Properties predicted by machine learning for possibly hypothetical materials:

One magnesium and one zinc atom with their lattice sites swapped in ordered CaMg0.5Zn4.5 (space group R-3m, rhombohedral) (charge: 0) was studied in ML-r²SCAN, where its close anti-site pair energy equals 0.04 eV.

Within ML-r²SCAN+rVV10, one fluorine and one chlorine atom with their lattice sites swapped in ThClF3 (space group P2_1/c, monoclinic) (charge: 0) is found to have a close anti-site pair energy of 1.43 eV.

Within ML-r²SCAN+rVV10, one germanium and one tellurium atom with their lattice sites swapped in Al2GeTe (space group P2_12_12, orthorhombic) (charge: 0) is found to have a close anti-site pair energy of 0.64 eV.

One rhenium and one holmium atom with their lattice sites swapped in HoReC2 (space group Amm2, orthorhombic) (charge: 0) was studied in ML-r²SCAN, where its close anti-site pair energy equals 6.11 eV.

Within ML-r²SCAN, Rh and Sr on each other's sites in Sr2Rh2ZnIn (space group Ibam) (charge: 0) is found to have a close anti-site pair energy of 3.91 eV.

One uranium and one chromium atom with their lattice sites swapped in CrU2N3 (space group Immm, orthorhombic) (charge: 0) was studied in ML-r²SCAN+rVV10, where its close anti-site pair energy equals 2.97 eV.

Ag and Zr on each other's sites in ZrCu4Ag (space group F-43m) (charge: 0) was studied in ML-r²SCAN, where its close anti-site pair energy equals 0.95 eV.

One iridium and one chromium atom with their lattice sites swapped in CrIrB3 (space group Cmcm, orthorhombic) (charge: 0) was studied in ML-r²SCAN, where its close anti-site pair energy equals 1.91 eV.

One magnesium and one gold atom with their lattice sites swapped in Mg6Au (space group R-3m, rhombohedral) (charge: 0) was studied in ML-r²SCAN, where its close anti-site pair energy equals 0.71 eV.

Within ML-r²SCAN, P and O on each other's sites in Nb9O21(PO4) (space group C2) (charge: 0) is found to have a close anti-site pair energy of 6.62 eV.

Within ML-r²SCAN, one aluminum and one zirconium atom with their lattice sites swapped in Zr2AlC (space group P6_3/mmc, hexagonal) (charge: 0) is found to have a close anti-site pair energy of 3.37 eV.

Within ML-r²SCAN, one ruthenium and one antimony atom with their lattice sites swapped in Pr3Ru6Sb5 (space group Pca2_1, orthorhombic) (charge: 0) is found to have a close anti-site pair energy of 2.34 eV.